These calculated values have been blurred a little, so none is exact

compound & symmetry & system & method & remark & result \\
\hline
monoclinic HfO2 & - & complex of a Si-on-Hf substitution and Cu at an interstitial site & approximate HSE06 & - & trap level Et − Ev (+1/+2) 2.68 eV \\
4H-CSi & - & complex of a Sc-on-Si substitution and the C vacancy & approximate HSE06 & - & Eb ((Sc_Si–V_C)′ formed from Sc_Si′ + V_C^×, > 0 is attractive) 2.34 eV \\
α-Al2O3 & R-3c & complex of a C-on-O substitution and a Ca-on-Al substitution & approximate HSE06 & the host may rearrange around C_O–Ca_Al(+3); C_O(+4) may not be converged & Eb ((C_O–Ca_Al)^••• formed from C_O^•••• + Ca_Al′, > 0 is attractive) 2.78 eV \\
rutile GeO2 & P42/mnm & complex of an Al-on-Ge substitution and a Ga-on-Ge substitution & approximate HSE06 & - & Eb ((Al_Ge–Ga_Ge)′′ formed from Al_Ge′ + Ga_Ge′, > 0 is attractive) -0.35 eV \\
wurtzite GaN & - & complex of a Ca-on-Ga substitution and a Cd-on-Ga substitution & approximate HSE06 & - & Eb (neutral pair from neutral constituents, > 0 is attractive) 0.28 eV \\
β-Ga2O3 & C2/m & complex of a F-on-O substitution and a native O interstitial & approximate HSE06 & the host may rearrange around F_O–O_i(+2); the host may rearrange around F_O–O_i(+1) & trap level Et − Ev (+1/+2) 1.29 eV \\